Estimated by a model fitted to DFT

ordered Hf₀.₅Zr₀.₅O₂ (Pc), defect pair of a Ti dopant on a Hf site and a W dopant on a Hf site (Ti_Hf–W_Hf), ordered mixed crystal
functional: ML-HSE06
binding energy for (Ti_Hf-W_Hf)²⁻ from Ti_Hf⁻ + W_Hf⁻ (positive if bound): -0.01 eV